Estimates for ideal, clean interfaces

Q: What does ML-predicted r2SCAN+rVV10 give for the monoclinic Ni₃Sn₄(001)/hexagonal Ti₂AlC(0001) interface?
A: The work of separation is 3.74 J m-2.

Task: estimate the ML-predicted r2SCAN+rVV10 result for Pm-3m LaMg(110) on Pm-3m HfIr3(110).
Answer: work of separation 4.49 J m-2

Task: estimate the ML-predicted r2SCAN+rVV10 result for the hexagonal Ti(0001)/hexagonal Pt₂B(0001) interface.
Answer: work of separation 5.87 J m-2

Q: What does ML-predicted r2SCAN+rVV10 give for Fm-3m K2Te(110) on Fddd Ag2SO4(011)?
A: The work of separation is 1.14 J m-2.

Task: estimate the ML-predicted r2SCAN+rVV10 result for the hexagonal Mg(0001)/cubic SrTe(100) interface (remark: this method failed a lab check: work of separation).
Answer: work of separation 0.4 J m-2

Task: estimate the ML-predicted r2SCAN+rVV10 result for the hexagonal Ru₂B₃(101̄2)/tetragonal MnO₂(100) interface (remark: this method failed a lab check: work of separation).
Answer: work of separation 2.71 J m-2

Q: What does ML-predicted r2SCAN+rVV10 give for the cubic Mo₃Si(100)/fcc Au(111) interface?
A: The work of separation is 3.06 J m-2.

Q: What does ML-predicted r2SCAN+rVV10 give for Pnnm Zr2Se(010) on P6/mmm MgB2(10-10)?
A: The work of separation is 4.84 J m-2.

Q: What does ML-predicted r2SCAN+rVV10 give for the double perovskite Ca₃WO₆(010)/tetragonal Ga₂AsP(100) [zincblende (110)] interface?
A: The work of separation is 1.33 J m-2.

Q: What does ML-predicted r2SCAN+rVV10 give for the L10 MnPt(001)/rhombohedral MoS₂(0001) interface (remark: this method failed a lab check: work of separation)?
A: The work of separation is 1.45 J m-2.

Task: estimate the ML-predicted r2SCAN+rVV10 result for the fcc Ni(111)/hexagonal Ti₃Se₄(112̄0) interface.
Answer: work of separation 1.83 J m-2

Task: estimate the ML-predicted r2SCAN+rVV10 result for the orthorhombic YCuS₂(100)/hexagonal YCuO₂(112̄0) interface.
Answer: work of separation 1.26 J m-2

Q: What does ML-predicted r2SCAN+rVV10 give for Fm-3m PbS(100) on P63/mmc SrAgP(10-10)?
A: The work of separation is 0.88 J m-2.

Task: estimate the ML-predicted r2SCAN+rVV10 result for the α-B₆O(101̄1)/tetragonal GeO₂(101) interface.
Answer: work of separation 3.61 J m-2

Q: What does ML-predicted r2SCAN+rVV10 give for Cmmm Nb5B6(010) on P63/mmc Hf(0001)?
A: The work of separation is 4.46 J m-2.

Task: estimate the ML-predicted r2SCAN+rVV10 result for the bcc K(110)/rock-salt NaI(110) interface (remark: this method failed a lab check: work of separation).
Answer: work of separation 0.3 J m-2